* Bi dissolved in Co (hcp) at 500 K: ML-r2SCAN segregation free energy at grain boundaries (ΔF_seg) -1.0 eV
* Zr dissolved in Co (hcp) at 800 K: ML-r2SCAN segregation free energy at grain boundaries (ΔF_seg) -0.9 eV
* solid solution of cadmium in tantalum at a temperature of 650 K: ML-r2SCAN segregation free energy at grain boundaries (ΔF_seg) -0.4 eV
* solid solution of barium in titanium at a temperature of 600 K: ML-r2SCAN segregation free energy at grain boundaries (ΔF_seg) -0.6 eV
* solid solution of barium in rhodium at a temperature of 400 K: ML-r2SCAN segregation free energy at grain boundaries (ΔF_seg) -2.2 eV
* solid solution of iridium in platinum at a temperature of 700 K: ML-r2SCAN segregation free energy at grain boundaries (ΔF_seg) 0.0 eV
* solid solution of zirconium in ruthenium at a temperature of 600 K: ML-r2SCAN segregation free energy at grain boundaries (ΔF_seg) -0.6 eV
* Tl in Pt at 450 K: ML-r2SCAN segregation free energy at grain boundaries (ΔF_seg) -0.5 eV
* solid solution of calcium in aluminum at a temperature of 650 K: ML-r2SCAN segregation free energy at grain boundaries (ΔF_seg) -1.1 eV
* solid solution of phosphorus in copper at a temperature of 900 K: ML-r2SCAN segregation free energy at grain boundaries (ΔF_seg) -0.8 eV
* solid solution of fluorine in aluminum at a temperature of 850 K: ML-r2SCAN segregation free energy at grain boundaries (ΔF_seg) -0.7 eV
* I in W at 900 K: ML-r2SCAN segregation free energy at grain boundaries (ΔF_seg) -2.3 eV